Estimated by a model fitted to DFT

ML-estimated DFT (r2SCAN) gives migration of the chlorine interstitial in wurtzite GaN (P6<sub>3</sub>mc) (+3 charge state) a migration barrier of 1.53 eV.

ML-estimated hybrid DFT (HSE06) predicts that Mg on Al's site next to Si on O's site in α-Al2O3 (R-3c) (remark: shallow levels aren't counted) has a trap level E<sub>t</sub> − E<sub>v</sub> (3+/+) of 2.95 eV.

surrogate hybrid DFT (HSE06) gives a complex of carbon incorporated on the oxygen sublattice and scandium incorporated on the hafnium sublattice in HfSiO<sub>4</sub> (I4<sub>1</sub>/amd) an E<sub>bind</sub> (E<sub>F</sub> at midgap, positive if bound) of -0.06 eV.

ML-hybrid DFT (HSE06) predicts that Fe on Ga's site next to interstitial C in beta-Ga2O3 (C2/m) (remark: shallow levels aren't counted) has a trap level E<sub>t</sub> − E<sub>v</sub> (3+/2+) of 0.27 eV.

estimated hybrid DFT (HSE06) gives a complex of cadmium incorporated on the gallium sublattice and tin incorporated on the gallium sublattice in InGaZnO<sub>4</sub> (P2/m) (alloy in an ordered configuration) (remark: shallow levels aren't counted) a trap level E<sub>t</sub> − E<sub>v</sub> (+/0) of 0.28 eV.

ML-estimated hybrid DFT (HSE06) predicts that a complex of tungsten incorporated on the hafnium sublattice and tungsten incorporated on the hafnium sublattice in monoclinic HfO<sub>2</sub> (P2<sub>1</sub>/c) (remark: shallow levels aren't counted) has a trap level E<sub>t</sub> − E<sub>v</sub> (2-/3-) of 5.51 eV.

surrogate hybrid DFT (HSE06) predicts that B on Zr's site next to Nb on Zr's site in monoclinic ZrO2 (P21/c) (remark: shallow levels aren't counted) has a trap level E<sub>t</sub> − E<sub>v</sub> (0/-) of 4.1 eV.

estimated hybrid DFT (HSE06) gives a vacancy of P next to interstitial Mn in zinc-blende GaP (F-43m) (remark: shallow levels aren't counted) a trap level E<sub>t</sub> − E<sub>v</sub> (+/0) of 0.69 eV.

surrogate hybrid DFT (HSE06) predicts that a complex of phosphorus incorporated on the silicon sublattice and interstitial potassium in β-Si<sub>3</sub>N<sub>4</sub> (P6<sub>3</sub>/m) has an E<sub>bind</sub> (E<sub>F</sub> at midgap, positive if bound) of -0.58 eV.

ML-hybrid DFT (HSE06) predicts that a complex of gallium incorporated on the aluminum sublattice and potassium incorporated on the aluminum sublattice in w-AlN has an E<sub>bind</sub> (Ga<sub>Al</sub> (q = 0) + K<sub>Al</sub> (q = 0) → (Ga<sub>Al</sub>-K<sub>Al</sub>) (q = 0), positive if bound) of 0.16 eV.

ML-hybrid DFT (HSE06) gives Be on Ca's site next to Ga on Ca's site in CaF2 (Fm-3m) (remark: shallow levels aren't counted) a trap level E<sub>t</sub> − E<sub>v</sub> (2-/3-) of 9.12 eV.

estimated hybrid DFT (HSE06) gives vacancy-assisted diffusion of substitutional iron on carbon sites in 4H-SiC (P6<sub>3</sub>mc) (+1 charge state) a migration barrier of 4.94 eV.

surrogate hybrid DFT (HSE06) predicts that a complex of cadmium incorporated on the indium sublattice and strontium incorporated on the indium sublattice in ZB InP (remark: shallow levels aren't counted) has a trap level E<sub>t</sub> − E<sub>v</sub> (+/0) of 0 eV.

estimated DFT (r2SCAN) predicts that vacancy-assisted diffusion of substitutional arsenic on oxygen sites in α-quartz SiO<sub>2</sub> (P3<sub>2</sub>21) (-1 charge state) has a migration barrier of 4.59 eV.

estimated hybrid DFT (HSE06) gives a complex of phosphorus incorporated on the gallium sublattice and tellurium incorporated on the arsenic sublattice in zinc-blende GaAs (remark: shallow levels aren't counted) a trap level E<sub>t</sub> − E<sub>v</sub> (3+/+) of 0.08 eV.

ML-hybrid DFT (HSE06) gives migration of the titanium interstitial in bixbyite In<sub>2</sub>O<sub>3</sub> (Ia-3) (+2 charge state) a migration barrier of 1.45 eV.

surrogate DFT (r2SCAN) gives B migration by the interstitial mechanism in SiGe (F-43m) (ordered zinc-blende, charge 0) a migration barrier of 0.74 eV.

ML-estimated hybrid DFT (HSE06) gives a complex of chlorine incorporated on the oxygen sublattice and phosphorus incorporated on the oxygen sublattice in hexagonal La<sub>2</sub>O<sub>3</sub> (P-3m1) (remark: shallow levels aren't counted) a trap level E<sub>t</sub> − E<sub>v</sub> (2+/0) of 2.68 eV.

ML-predicted hybrid DFT (HSE06) predicts that a complex of calcium incorporated on the tin sublattice and tellurium incorporated on the oxygen sublattice in rutile SnO<sub>2</sub> (remark: shallow levels aren't counted) has a trap level E<sub>t</sub> − E<sub>v</sub> (4+/2+) of 0.96 eV.

surrogate hybrid DFT (HSE06) gives Be on Ti's site next to P on Ti's site in rutile TiO2 (P42/mnm) (remark: shallow levels aren't counted) a trap level E<sub>t</sub> − E<sub>v</sub> (-/3-) of 3.12 eV.

ML-estimated hybrid DFT (HSE06) gives a complex of the carbon self-interstitial and interstitial nitrogen in diamond (C) (remark: shallow levels aren't counted) a trap level E<sub>t</sub> − E<sub>v</sub> (+/0) of 1.53 eV.

estimated DFT (r2SCAN) gives C migration by the interstitial mechanism in GeO2 (P42/mnm) (rutile, charge +4) a migration barrier of 1.23 eV.

estimated hybrid DFT (HSE06) predicts that a complex of calcium incorporated on the boron sublattice and oxygen incorporated on the nitrogen sublattice in c-BN (remark: shallow levels aren't counted) has a trap level E<sub>t</sub> − E<sub>v</sub> (0/-) of 5.62 eV.

estimated hybrid DFT (HSE06) predicts that a complex of interstitial beryllium and interstitial carbon in diamond cubic Si has an E<sub>bind</sub> (Be<sub>i</sub> (q = +1) + C<sub>i</sub> (q = 0) → (Be<sub>i</sub>-C<sub>i</sub>) (q = +1), positive if bound) of 2.2 eV.